Estimated by a model fitted to DFT

Within estimated HSE06, Si on Al's site next to interstitial Li in theta-Al2O3 (C2/m) is found to have an association energy ((Si_Al–Li_i)^{0} from Si_Al^{-1} + Li_i^{+1}, > 0 is attractive) of 1.41 eV. Within ML-HSE06, the Hf_Al–Sr_Al complex in 2H-AlN is found to have an association energy (EF at the VBM, > 0 is attractive) of -0.21 eV. The Ca_Zr–Cu_Zr complex in monoclinic ZrO2 (P2_1/c, No. 14) was studied in surrogate HSE06, where its association energy (neutral defects, > 0 is attractive) equals 1.13 eV. Fe on Hf's site next to Ti on Hf's site in monoclinic HfO2 (P21/c) was studied in estimated HSE06, where its association energy ((Fe_Hf–Ti_Hf)^{0} from Fe_Hf^{0} + Ti_Hf^{0}, > 0 is attractive) equals 0.11 eV. Within estimated HSE06, the Zr_Ga–Be_i complex in wurtzite GaN (P6_3mc, No. 186) is found to have an association energy ((Zr_Ga–Be_i)^{+3} from Zr_Ga^{+1} + Be_i^{+2}, > 0 is attractive) of -0.85 eV. Within ML-HSE06, Mg on Si's site next to Re on Si's site in alpha-quartz SiO2 (P3221) is found to have an association energy (EF at the VBM, > 0 is attractive) of -0.05 eV. The Pt_Si–H_i complex in 4H-SiC was studied in ML-estimated HSE06, where its association energy ((Pt_Si–H_i)^{-2} from Pt_Si^{-1} + H_i^{-1}, > 0 is attractive) equals 1.09 eV. La on Ga's site next to Zn on Ga's site in zinc-blende GaAs (F-43m) was studied in surrogate HSE06, where its association energy ((La_Ga–Zn_Ga)^{-1} from La_Ga^{0} + Zn_Ga^{-1}, > 0 is attractive) equals 0.06 eV.